ML-HSE06 with spin-orbit coupling gives Al₆Bi₂SeO₁₃ in P1̄ an estimated E_gap of 3.4 eV.
ML-HSE06 hybrid DFT predicts that V₄Cu₂Ni₂Se₁₃ in P4/mmm has an estimated E_gap of 0.0 eV.
ML-HSE06 hybrid DFT gives Pb₅Ni(SeO₃)₄Cl₄ in C2/c an estimated E_gap of 4.1 eV.
ML-HSE06 hybrid DFT gives Ca2FeAlO5 in P1 an estimated E_gap of 3.4 eV.
ML-HSE06+D3 predicts that La₃InSe₆ in P2₁2₁2 has an estimated E_gap of 1.4 eV.
ML-HSE06 hybrid DFT predicts that Ca₂ScRhO₅ in Cmc2₁ has an estimated E_gap of 3.0 eV.
ML-HSE06 hybrid DFT predicts that ZrTaS₄ in C2/m has an estimated E_gap of 0.0 eV.
ML-HSE06 hybrid DFT gives Y₆Ca₃O₂N₂Se₆F₂ in P1̄ an estimated E_gap of 3.0 eV.